ML-r2SCAN gives MnCr5Mo4Ru5Au4 in P2/m a least unscreened plasma energy over polarisations of 1.87 eV.

ML-r2SCAN gives BaCu2Ga5 in Immm a least unscreened plasma energy over polarisations of 4.44 eV.